Surrogate-model predictions (not calculations)

crystal; symmetry; theory; energy width ΔE of the hyperbolic window [eV]
EuHf18Ni3Te7; P-62m; ML-r²SCAN; 0.00